compound, symmetry, case, functional, result
KBaLuH6, P-6m2, -, ML-r²SCAN, effective mass of a hole (m*h) 1.17 m0
Ra4AsSbI2, P2/m, -, ML-r2SCAN+rVV10, effective mass of a hole (m*h) 2.08 m0
Mg15H15C28N3O3, Cc, -, ML-r2SCAN+rVV10, effective mass of a hole (m*h) 1.84 m0
Sr3GdTiS6, P1, -, ML-r2SCAN+rVV10, effective mass of a hole (m*h) 7.9 m0
Cs2KGa3F12, R-3m, -, ML-r²SCAN, effective mass of a hole (m*h) 18.1 m0
Li10Mn3VSnO13, P3m1, -, ML-r2SCAN+U+rVV10, effective mass of a hole (m*h) 11.3 m0
Hf2Pd2AlAs, I-42d, -, ML-r²SCAN, effective mass of a hole (m*h) 1.16 m0
BiBr2·2H2O, C2/m, -, ML-r2SCAN+U+rVV10, effective mass of a hole (m*h) 1.40 m0
Nb3O7F, C2/m, -, ML-r²SCAN, effective mass of a hole (m*h) 3.3 m0
RaYGa3PbO9, Cmm2, -, ML-r²SCAN, effective mass of a hole (m*h) 4.3 m0
AgSbS2, P21/m, -, ML-r2SCAN+rVV10, effective mass of a hole (m*h) 0.77 m0
YMn3V4O12, R-3, -, ML-r2SCAN+U, effective mass of a hole (m*h) 5.8 m0
Hf2In2Sb2Se5S5, P2/c, -, ML-r2SCAN+rVV10, effective mass of a hole (m*h) 0.91 m0
PdF2, P41212, -, ML-r²SCAN, effective mass of a hole (m*h) 3.4 m0
C8H34Al2V6O16P4, P-1, -, ML-r2SCAN+rVV10, effective mass of a hole (m*h) 26.8 m0
AgGeSbH3I3, Cc, carriers: holes, "ML-HSE06 with spin-orbit coupling where it matters, averaged at 300 K, over all directions", average hole effective mass (HSE06) 0.43 m0
AgLiPdO3·2H2O, P1, -, ML-r²SCAN, effective mass of a hole (m*h) 3.8 m0
BaCa2Al2P4, C2/m, -, ML-r2SCAN+rVV10, effective mass of a hole (m*h) 0.64 m0
Rb3K3PbBr8, R-3m, -, ML-r2SCAN+rVV10, effective mass of a hole (m*h) 7.8 m0
Cs5CrF8, C2/m, -, ML-r²SCAN, effective mass of a hole (m*h) 48 m0
SnV2O4N5·2H2O, P1, -, ML-r2SCAN+rVV10, effective mass of a hole (m*h) 10.0 m0
RbYO2, R-3m, -, ML-r²SCAN, effective mass of a hole (m*h) 2.27 m0
C10H4N2S4, P21/c, -, ML-r2SCAN+rVV10, effective mass of a hole (m*h) 4.6 m0
La5InSe8, I-4, -, ML-r²SCAN, effective mass of a hole (m*h) 0.76 m0
SrCd3Sn4O12, Pm, -, ML-r²SCAN, effective mass of a hole (m*h) 3.8 m0
RaSr2WN4, Pbca, -, ML-r²SCAN, effective mass of a hole (m*h) 7.2 m0
CsBaBr2F, P4/mmm, -, ML-r2SCAN+rVV10, effective mass of a hole (m*h) 1.92 m0
CuInHfS3, Cmcm, -, ML-r2SCAN+rVV10, effective mass of a hole (m*h) 0.67 m0
KTlFe2Br8, P-1, -, ML-r2SCAN+U+rVV10, effective mass of a hole (m*h) 4.7 m0
Te(O2)3, C2/c, -, ML-r²SCAN, effective mass of a hole (m*h) 6.1 m0
SnGeAs2C2S12, R3, -, ML-r²SCAN, effective mass of a hole (m*h) 2.62 m0
BaMg3Cd12CuRhS19, P21/c, -, ML-r²SCAN, effective mass of a hole (m*h) 3.11 m0